Approximate values from a learned model for materials that may not exist (not simulated directly).

crystal	space group	method	estimated energy band gap [eV]
Rb2TlTaO4 (rubidium thallium tantalum oxide)	Imm2	ML-r2SCAN+rVV10	4.00